Calculated results with some random noise added

| formula | symmetry | system | theory | remark | result |
|---|---|---|---|---|---|
| o-hafnium dioxide | Pca2₁ | O–Si defect pair (Oᵢ–Si(Hf)) | approximate HSE06 hybrid DFT | - | complex binding energy for Si(Hf)× + Oᵢ′′ → (Si(Hf)-Oᵢ)′′ (positive if bound) 0.7 eV |
| GaAs | F-43m | H migration by the interstitial mechanism, zinc-blende, charge +1 | approximate r2SCAN meta-GGA | - | energy barrier for three-dimensional migration 0.24 eV |
| 4H-silicon carbide | - | C interstitial adjacent to a vanadium dopant on a Si site | approximate HSE06 hybrid DFT | - | complex binding energy for EF at the VBM (positive if bound) 0.91 eV |
| zinc-blende GaP | F-43m | Te on P's site next to a vacancy of Ga | approximate HSE06 hybrid DFT | v_Ga can rearrange into a lower defect | complex binding energy for Te(P)• + V(Ga)′′ → (Te(P)-V(Ga))′ (positive if bound) 1.18 eV |
| BN | P63/mmc | Be migration by the interstitial mechanism, hexagonal, charge +2 | approximate r2SCAN meta-GGA | - | 2D migration barrier in the (0 0 1) plane 0.39 eV |
| α-quartz silicon dioxide | - | Hf–C defect pair (Hf(Si)–C(Si)) | approximate HSE06 hybrid DFT | C_Si–Hf_Si can rearrange into a lower defect | complex binding energy for neutral pair from neutral constituents (positive if bound) 0.94 eV |
| carbon (C) | Fd3̄m | H–C defect pair (Hᵢ–Cᵢ) | approximate HSE06 hybrid DFT | - | E(0/-) - E_VBM 4.21 eV |
| HfZrO4 | Pc | La on Zr's site next to interstitial H, an ordered alloy | approximate HSE06 hybrid DFT | - | complex binding energy for neutral pair from neutral constituents (positive if bound) 4.12 eV |
| β-silicon nitride | - | interstitial Ge (Geᵢ) diffusion, q=0 | approximate r2SCAN meta-GGA | - | migration energy barrier along the [0 0 1] direction 0.13 eV |
| diamond cubic silicon | - | Cu–Ge defect pair (Cuᵢ–Ge(Si)) | approximate HSE06 hybrid DFT | - | E(+/0) - E_VBM 0.97 eV |
| α-Al2O3 | R-3c | Ca on Al's site next to N on O's site | approximate HSE06 hybrid DFT | Ca_Al–N_O(+4) can rearrange into a lower defect; Ca_Al–N_O(+4) may not be converged; the host may rearrange around Ca_Al–N_O(+2); the host may rearrange around Ca_Al–N_O(+4) | E(4+/2+) - E_VBM 0.11 eV |
| hexagonal gallium(III) nitride | - | vacancy–C defect pair (V(N)–C(N)) | approximate HSE06 hybrid DFT | - | complex binding energy for neutral pair from neutral constituents (positive if bound) 2.88 eV |
| rutile germanium oxide | - | interstitial Ag (Agᵢ) diffusion, q=+2, unpaired electrons: 1 | approximate r2SCAN meta-GGA | - | migration energy barrier along the [0 0 1] direction 0.28 eV |
| 2H-WSe2 | P63/mmc | N on Se's site next to Nb on W's site | approximate HSE06 hybrid DFT | - | complex binding energy for EF at the CBM (positive if bound) -0.49 eV |
| hexagonal lanthanum(III) oxide | P3̄m1 | vacancy–Sr defect pair (V(La)–Sr(La)) | approximate HSE06 hybrid DFT | the host may rearrange around Sr_La–v_La(-2) | E(2-/4-) - E_VBM 1.94 eV |
| β-Ga2O3 | C2/m | Fe on Ga's site next to Mg on Ga's site | approximate HSE06 hybrid DFT | - | complex binding energy for Fe(Ga)× + Mg(Ga)′ → (Fe(Ga)-Mg(Ga))′ (positive if bound) 0.5 eV |
| IGZO (InGaZnO₄) | P2/m | H–W defect pair (Hᵢ–W(In)), ordered alloy | approximate HSE06 hybrid DFT | - | complex binding energy for W(In)•• + Hᵢ• → (W(In)-Hᵢ)••• (positive if bound) -0.31 eV |
| B3 aluminum arsenide | - | Si–O defect pair (Si(Al)–O(As)) | approximate HSE06 hybrid DFT | - | complex binding energy for O(As)′ + Si(Al)• → (O(As)-Si(Al))× (positive if bound) 1.29 eV |
| wurtzite aluminum nitride | P6₃mc | Si–Mg defect pair (Si(Al)–Mg(Al)) | approximate HSE06 hybrid DFT | - | complex binding energy for Mg(Al)′ + Si(Al)• → (Mg(Al)-Si(Al))× (positive if bound) 1.05 eV |
| cubic yttrium(III) oxide | - | Hf–F defect pair (Hf(Y)–F(O)) | approximate HSE06 hybrid DFT | - | E(-/2-) - E_VBM 5.5 eV |
| zinc-blende ZnS | - | interstitial Ta (Taᵢ) diffusion, q=+4, unpaired electrons: 1 | approximate HSE06 hybrid DFT | In r2SCAN a form with the displaced host atom further from the guest, or the host further rearranged, lies up to 0.2 eV below the lowest compact form | energy barrier for three-dimensional migration 1.16 eV |
| monoclinic ZrO2 | P21/c | N on O's site next to Si on Zr's site | approximate HSE06 hybrid DFT | the host may rearrange around N_O(+3) | complex binding energy for N(O)••• + Si(Zr)× → (N(O)-Si(Zr))••• (positive if bound) 2.26 eV |
| Sc2O3 | Ia-3 | Cu migration by the interstitial mechanism, bixbyite, charge +2, unpaired electrons: 1 | approximate HSE06 hybrid DFT | - | energy barrier for three-dimensional migration 1.01 eV |
| zinc-blende cadmium telluride | - | P–As defect pair (P(Te)–As(Te)) | approximate HSE06 hybrid DFT | the host may rearrange around As_Te(+1); the host may rearrange around P_Te(+1) | complex binding energy for EF at the VBM (positive if bound) 0.65 eV |
| rutile stannic oxide | - | O vacancy | approximate HSE06 hybrid DFT | - | E(2+/+) - E_VBM 2.12 eV |
| ordered zinc-blende InGaAs₂ | - | interstitial Ar (Arᵢ) diffusion, q=0 | approximate HSE06 hybrid DFT | In r2SCAN, at the highest saddle, a mostly filled level lies 0.19 eV above the host's conduction edge, so with that method's gap the defect may not hold this charge there | 2D migration barrier in the (0 0 1) plane 0.83 eV |
| fluorite calcium fluoride | - | F–O defect pair (Fᵢ–O(F)) | approximate HSE06 hybrid DFT | O_F–F_i(+2) has rearranged away from the named sites; the host may rearrange around O_F(+2) | complex binding energy for O(F)•• + Fᵢ× → (O(F)-Fᵢ)•• (positive if bound) 1.37 eV |
| rhombohedral LaAlO3 | R-3c | Sr on La's site next to interstitial H | approximate HSE06 hybrid DFT | - | complex binding energy for Sr(La)′ + Hᵢ• → (Sr(La)-Hᵢ)× (positive if bound) 0.43 eV |
| bixbyite indium sesquioxide | Ia3̄ | F–F defect pair (Fᵢ–F(O)) | approximate HSE06 hybrid DFT | - | E(+/0) - E_VBM 0.66 eV |
| magnesia (MgO) | Fm3̄m | vacancy–Ga defect pair (V(O)–Ga(Mg)) | approximate HSE06 hybrid DFT | - | E(3+/2+) - E_VBM 2.01 eV |